{"formula": "a-Si–Al–La–O–N (32.6 at.% Si, 4.1 at.% Al, 4.1 at.% La, 22.5 at.% O and 36.7 at.% N)", "xc": "ML-r2SCAN+rVV10", "remark": "a learned potential made the glass", "formation energy [eV/atom]": -1.8}
{"formula": "a-Zn–Sn–Al–O (29.1 at.% Zn, 8.8 at.% Sn, 6.2 at.% Al and 55.9 at.% O)", "xc": "ML-r2SCAN+rVV10", "remark": "a learned potential made the glass", "formation energy [eV/atom]": -1.9}
{"formula": "a-ZrGeTeSe (atomic ratio Zr:Ge:Te:Se = 6:7:62:25)", "xc": "ML-r2SCAN+rVV10", "remark": "a learned potential made the glass", "formation energy [eV/atom]": -0.1}
{"formula": "a-BCN (atomic ratio B:C:N = 34:45:21, 3.464 g/cc)", "xc": "ML-r2SCAN+rVV10", "remark": "a learned potential made the glass", "formation energy [eV/atom]": 0.1}
{"formula": "amorphous Mo69Co12Ta19", "xc": "ML-r²SCAN", "remark": "a learned potential made the glass", "formation energy [eV/atom]": 0.3}
{"formula": "a-Hf–Zr–Te–Nb–O (15.4 at.% Hf, 7.2 at.% Zr, 6.9 at.% Te, 3.3 at.% Nb and 67.2 at.% O)", "xc": "ML-r2SCAN+rVV10", "remark": "a learned potential made the glass", "formation energy [eV/atom]": -3.1}
{"formula": "amorphous Co80Ge16B4", "xc": "ML-r²SCAN", "remark": "a learned potential made the glass", "formation energy [eV/atom]": 0.1}
{"formula": "a-Ta–Nb–Bi–O (22.7 at.% Ta, 4.7 at.% Nb, 1.7 at.% Bi and 70.9 at.% O)", "xc": "ML-r2SCAN+rVV10", "remark": "a learned potential made the glass", "formation energy [eV/atom]": -2.9}